compound & space group & case & functional & remark & result \\
\hline
monoclinic VTa5C4 & C2/m & - & ML-r2SCAN & - & rigidity modulus 147 GPa \\
monoclinic Zn2Cr5Fe3SiRh2 & C2 & (10-1) facet & an ML model of the study of adsorption in HSE06+D4 (starting from r²SCAN's structures) & - & ΔE_ads(CO) at the HSE06-D4 level -2.32 eV \\
orthorhombic BaSr3Pt & Pmn2_1 & (001) facet & ML-RPBE & - & DFT (RPBE) adsorption energy for N* -0.46 eV \\
orthorhombic Pb2Se3O & Pmmn & - & ML-HSE06 & - & predicted Eg 0.26 eV \\
tetragonal Ca4Bi2Te & I-42d & neutral Te vacancy, at the Te-rich extreme & ML-r²SCAN+rVV10 & - & E_f 4.44 eV \\
orthorhombic Mo2P (dimolybdenum phosphide) & Pnma & (101) facet & ML-r2SCAN & - & γ_surf 2.04 J/m^2 \\
Ti5Sn3/N-terminated diamond(100) interface & - & - & ML-r²SCAN with HSE06 band edges & this method failed a lab check & n-type Schottky barrier height 3.38 eV \\
orthorhombic BaAu3GaS4 & Pnna & La at the Ba position & ML-r²SCAN with HSE06 band edges & further charges may be stable & (0/+1) level relative to the valence band maximum 2.20 eV \\
marcasite-type NiSb2(110)/ferroelectric orthorhombic HfO2(210) Schottky contact & - & - & ML-r²SCAN+rVV10 with HSE06 band edges & this method failed a lab check & n-type Schottky barrier height 2.42 eV \\
Al0.0625Ga0.9375As0.5Sb0.5/GaSb0.75P0.25 on InP(001) & - & - & ML-HSE06 with spin–orbit coupling & this method failed a lab check & CBO (GaP0.25Sb0.75 relative to Al0.0625Ga0.9375As0.5Sb0.5) 0.22 eV \\
monoclinic Mg8ZrGe3O16 & C2/m & (001) facet, from the bulk band edges & ML-HSE06 & - & ionization potential 7.80 eV \\
a-SiO2/(Pm,Tc)Ox/a-HfO2 (Pm:Tc = 75:25 in the interlayer) & - & - & ML-r2SCAN & a learned potential made the glass; this method failed a lab check; the HfO2 is largely crystalline & ΔVT -0.453 V \\
trigonal SO3 (sulfuric anhydride) & P3_221 & - & ML-r2SCAN & - & predicted Eg 6.01 eV \\
hexagonal CaY4Ge3O13 & P6_3 & - & ML-HSE06 & - & predicted Eg 5.64 eV \\
amorphous Hf50B50 oxide & - & - & ML-r2SCAN & a learned potential made the glass & low-frequency dielectric constant 11.0 \\
ZnAu2S4 bilayer (space group No. 160) & - & - & ML-r²SCAN+rVV10 & this method failed a lab check & separation work 0.340 J/m^2 \\
rhombohedral CeBr3 (cerium tribromide) & R-3m & (0001) facet & an ML model of the study of adsorption in HSE06 (starting from r²SCAN+rVV10's structures) & - & adsorption energy E_ads of CO calculated with the HSE06 hybrid functional 0.01 eV \\
InSn4Pt5 & P4/mmm & - & ML-r2SCAN & - & bulk modulus B 138 GPa \\
monoclinic Ba3BiZr2O9 & P2/m & neutral O vacancy, at the O-rich extreme & ML-r2SCAN & - & E_f 2.21 eV \\
film of Lu3Pt on a-HfO2 & - & - & ML-r2SCAN & a learned potential made the glass & unrelaxed work of separation 3.78 J/m^2 \\
glassy Mg0.44B0.37Si0.19O0.617N0.505 & - & - & ML-r²SCAN with HSE06's shift & a learned potential made the glass; this method failed a lab check & predicted band gap energy by the Tauc method 4.88 eV \\
C in W at 650 K & - & - & ML-r2SCAN & - & grain-boundary segregation free energy ΔG_seg -2.83 eV \\
In(101)/ScN(001) interface & - & - & ML-r²SCAN+rVV10 with HSE06 band edges & - & n-type Schottky barrier height -0.38 eV \\
Os(0001)/CaTiO3(100) interface & - & - & ML-r²SCAN+rVV10 with HSE06 band edges & - & n-type Schottky barrier height 0.33 eV \\
monoclinic Ba2Ti4O9F2 & C2/m & N at the O position & ML-r²SCAN with HSE06 band edges & further charges may be stable & (0/+1) level relative to the valence band maximum 0.67 eV \\
a-Co61P32C7 & - & - & ML-r2SCAN & a learned potential made the glass; the modulus is about 15% above a fully relaxed glass's & Young's modulus E 171 GPa \\
β-Ga1.75In0.25O3/β-Al0.25In0.25Ga1.5O3 on β-Al0.25Ga1.75O3(001) & - & - & an ML model of a dielectric-dependent hybrid with spin–orbit coupling & this method failed a lab check & VBO (β-In0.25Ga1.75O3 relative to β-Al0.25In0.25Ga1.5O3) -0.01 eV \\
RhSb/Si(100) interface, with C segregation & - & - & ML-r2SCAN & - & γ_int 0.58 J/m^2 \\
amorphous Al71B29 oxynitride with 21% N & - & - & ML-r2SCAN & a learned potential made the glass & low-frequency dielectric constant 7.6 \\
BeCu/6H-SiC(000-1) interface & - & - & ML-r2SCAN & - & γ_int 1.99 J/m^2 \\
Co(0001) on YTaO4(−111) (M′-fergusonite structure) & - & - & ML-r²SCAN+rVV10 & this method failed a lab check & work of interfacial separation per unit area 1.13 J/m^2 \\
monoclinic Al2HfO5 & P2/m & neutral O vacancy, at the O-rich extreme & ML-r2SCAN & - & E_f 6.56 eV \\